BaLiTe2O7 (space group Ama2) by ML-r2SCAN and HSE06 -> absolute hydrostatic piezoelectric constant d_h 1.7 pC/N
Cd(H2PO3)2·H2O (space group No. 2) by ML-r2SCAN + spin-orbit coupling -> VB spin-splitting coefficient α 0.000 eV Å
Ti6FeCo3Si3Ni2 (space group P4/nmm) by ML-r2SCAN -> resistivity–mean free path product along the best axis 16 ×10⁻¹⁶ Ω m²
Ba(BF4)F (space group No. 38) by ML-r2SCAN -> E(VB) − E(VB−1) 0.03 eV